ML-r2SCAN and r2SCAN+rVV10 gives Pu₃PaTl₃S₈ in R3̄m a static dielectric constant ε_0 of 18.5.
ML-HSE06 predicts that MgNdAlO4 in I4mm has a static dielectric constant ε_0 of 20.7.
ML-r2SCAN predicts that La₂SnO₇C in P4/mmm has a static dielectric constant ε_0 of 14.9.
ML-r2SCAN predicts that Al₂BaAs₂ in R3̄m has a static dielectric constant ε_0 of 16.5.
ML-r2SCAN gives AgCdVO4 in C2 a static dielectric constant ε_0 of 11.1.
ML-r2SCAN gives NaCa₄CuO₁₀Ti₂ in I4̄2m a static dielectric constant ε_0 of 26.0.
ML-r2SCAN predicts that Fr12Ba2V2Ru3O19 in Pm has a static dielectric constant ε_0 of 12.7.
ML-r2SCAN predicts that NaC₂O₂ in P2₁/c has a static dielectric constant ε_0 of 5.66.
ML-r2SCAN and PBEsol gives YNdCeLaS₆ in Pnma a static dielectric constant ε_0 of 20.0.
ML-r2SCAN gives CoSbP in P2₁/c a static dielectric constant ε_0 of 38.0.
ML-r2SCAN+rVV10 and PBEsol+U predicts that CrGeTe3 in R-3 has a static dielectric constant ε_0 of 16.8.
ML-r2SCAN and r2SCAN+rVV10 gives Sc₂S₃ in P1̄ a static dielectric constant ε_0 of 18.8.
ML-HSE06 gives MgLa₂SiO₆ in R3̄ a static dielectric constant ε_0 of 25.6.
ML-r2SCAN and HSE06 predicts that TiAlYO₅ in C2/c has a static dielectric constant ε_0 of 45.1.
ML-r2SCAN+U, with HSE06's ε∞ gives HgGd₂Se₄ in C2/m a static dielectric constant ε_0 of 15.9.
ML-r2SCANh gives Be₃K₂SiAs₄ in C222 a static dielectric constant ε_0 of 10.6.